Calculated results with some random noise added

| Crystal | Space group | Case | Theory | Remark | Result |
|---|---|---|---|---|---|
| tetragonal SrTiO3 | I4/mcm | Na on Sr's site next to a vacancy of O | approximate DFT-HSE06 | sensitive to the host's soft mode; the perfect host can distort, which the reference lacks | complex binding energy (neutral defects, > 0 is attractive) 2.6 eV |
| ZB gallium monoarsenide | - | (As_Ga + Ga_As) complex | approximate DFT-HSE06 | - | complex binding energy (Fermi level at the valence band maximum, > 0 is attractive) 1.12 eV |
| α-aluminum(III) oxide | #167 | (F_O + La_Al) complex | approximate DFT-HSE06 | some electrons of F_O–La_Al(-2) may be the host's own | (1−/2−) double acceptor level above the valence band 7.4 eV |
| beta-Ga2O3 | C2/m | C on O's site next to Mg on Ga's site | approximate DFT-HSE06 | - | complex binding energy ((C_O-Mg_Ga) (q = -1) from C_O (q = 0) + Mg_Ga (q = -1), > 0 is attractive) -1.15 eV |
| zinc-blende indium monophosphide | - | (N_P + Si_In) complex | approximate DFT-HSE06 | - | complex binding energy (Fermi level in the middle of the gap, > 0 is attractive) 0.13 eV |
| zinc-blende boron monoarsenide | - | silicon hopping between interstitial positions, neutral | approximate DFT-r2SCAN | - | migration energy (Em) for three-dimensional transport 1.94 eV |
| ordered ferroelectric Hf₀.₅Zr₀.₅O₂ | - | magnesium hopping between interstitial positions, +2 charge state | approximate DFT-r2SCAN | - | migration barrier height along [1 0 0] 2.13 eV |
| fluorite-type calcium difluoride | - | zinc hopping between interstitial positions, +2 charge state | approximate DFT-r2SCAN | - | migration energy (Em) for three-dimensional transport 2.27 eV |
| diamond-cubic elemental silicon | - | silicon-vacancy-assisted migration of silicon-site selenium, +1 charge state, unpaired electrons: 1 | approximate DFT-HSE06 | The lowest form's or the saddle's largest moves, in the smaller cell and then in HSE06, add up to over 0.8 Å, so HSE06's value is less sure | migration energy (Em) for three-dimensional transport 2 eV |
| indium gallium zinc oxide | #10 | (Sn_In + V_O) complex, ordered alloy phase | approximate DFT-HSE06 | - | complex binding energy ((Sn_In-V_O) (q = +1) from Sn_In (q = +1) + V_O (q = 0), > 0 is attractive) -0.01 eV |
| α-gallium mononitride | - | (B_Ga + V_Ga) complex | approximate DFT-HSE06 | B_Ga–v_Ga can rearrange into a lower defect | (1+/0) donor level above the valence band 0.56 eV |
| alpha-quartz silicon(IV) oxide | - | (Al_Si + Liᵢ) complex | approximate DFT-HSE06 | some electrons of Al_Si–Li_i(-2) may be the host's own | (0/2−) transition level above the valence band 8.15 eV |
| wurtzite aluminium nitride | - | (S_N + Sc_Al) complex | approximate DFT-HSE06 | at or just beyond a band edge in HSE06 | (0/1−) acceptor level above the valence band 5.53 eV |
| 4H-carborundum | #186 | (Ga_Si + V_Si) complex | approximate DFT-HSE06 | Ga_Si–v_Si(-4) may not be converged; Ga_Si–v_Si can rearrange into a lower defect | (3−/4−) transition level below the conduction band 0.81 eV |
| hafnium(IV) oxide | #29 | (F_O + Zr_Hf) complex | approximate DFT-HSE06 | - | complex binding energy ((F_O-Zr_Hf) (q = +1) from F_O (q = +1) + Zr_Hf (q = 0), > 0 is attractive) 0.12 eV |
| monoclinic ZrO2 | P21/c | Ga on Zr's site next to Ge on Zr's site | approximate DFT-HSE06 | - | complex binding energy (neutral defects, > 0 is attractive) 0.04 eV |